Surrogate-model predictions

| compound | method | remark | work of separation [J/m²] |
|---|---|---|---|
| YB12(110)/Al(111) | surrogate r²SCAN+rVV10 | - | 2.57 |
| TiRu(110)/hexagonal Co(10-11) | surrogate r²SCAN+rVV10 | - | 4.58 |
| LaRhO3(110)/SrMnO3(111) | surrogate r²SCAN+rVV10 | - | 2.29 |
| Fm-3m YH2(111) on I4/mcm V5Si3(110) | surrogate r²SCAN+rVV10 | - | 2.34 |
| CoAl(110) on C-terminated antiperovskite-type Ti3AlC(111) | surrogate r²SCAN+rVV10 | this method has passed no lab check, and failed one on pairs that react | 4.06 |
| HfSiS(001)/AgGaSe2(101) | surrogate r²SCAN+rVV10 | this method failed a lab check: work of separation | 0.33 |
| NdOCl(001)/UO3(100) | surrogate r²SCAN+rVV10 | - | 0.89 |
| SiTe2(0001)/Ba5Nb4O15(0001) | surrogate r²SCAN+rVV10 | this method failed a lab check: work of separation | 0.37 |
| P4/mbm Nb3B2(111) on P-6m2 WC(10-10) | surrogate r²SCAN+rVV10 | - | 4.88 |
| Pt2Si(100)/hexagonal NbN(10-10) | surrogate r²SCAN+rVV10 | - | 1.62 |
| P213 PdGa(110) on Pn-3m Cu2O(110) | surrogate r²SCAN+rVV10 | this method failed a lab check: work of separation | 1.94 |
| Sn(100)/V3B2(201) | surrogate r²SCAN+rVV10 | - | 2.46 |
| Ir(110)/Nb4N5(001) | surrogate r²SCAN+rVV10 | - | 3.47 |
| Nb3Sn(110)/AuZn(110) | surrogate r²SCAN+rVV10 | - | 3.92 |
| AgScO2(0001)/MgF2(110) | surrogate r²SCAN+rVV10 | - | 0.36 |
| BiTi8O7(010)/Ni3N(0001) | surrogate r²SCAN+rVV10 | - | 3.09 |
| CoSi2(110)/YPd3(100) | surrogate r²SCAN+rVV10 | - | 3.58 |
| As(0001)/BaCu2O2(100) | surrogate r²SCAN+rVV10 | this method failed a lab check: work of separation | 0.64 |
| LaZn5(0001)/YCu5(11-21) | surrogate r²SCAN+rVV10 | - | 2.92 |
| PrB6(111)/YB2(11-20) | surrogate r²SCAN+rVV10 | - | 2.4 |
| Ta2Se(001)/Pr2O2Te(103) | surrogate r²SCAN+rVV10 | this method failed a lab check: work of separation | 0.5 |
| SrZn2P2(0001)/Ag3AsSe3(11-20) | surrogate r²SCAN+rVV10 | - | 0.74 |
| AuBr(001)/AgCoO2(10-10) | surrogate r²SCAN+rVV10 | - | 0.3 |
| ScNi2(111)/Ti5Al2C3(0001) | surrogate r²SCAN+rVV10 | - | 4.76 |